Estimated by a model fitted to DFT

{"formula": "wurtzite BeO", "sg": "P63mc", "case": "Ta on Be's site next to interstitial Li", "xc": "ML-estimated HSE06", "remark": "shallow levels aren't counted", "ε(+2/+1) − E_V [eV]": 6.23}
{"formula": "quartz-type GeO2", "case": "B on Ge's site next to P on Ge's site", "xc": "ML-estimated HSE06", "binding energy of the neutral pair [eV]": 4.74}
{"formula": "polar orthorhombic HfO2", "case": "sulfur substituting for oxygen paired with strontium on the hafnium site", "xc": "ML-HSE06", "binding energy (attraction positive) for S_O(+2) + Sr_Hf(-2) → S_O–Sr_Hf(0) [eV]": 1.4}
{"formula": "zinc-blende GaP", "case": "W in place of one Ga atom next to a Zn_Ga substitution", "xc": "ML-HSE06", "energy gain upon W_Ga(+2) + Zn_Ga(-1) → W_Ga–Zn_Ga(+1) [eV]": 0.67}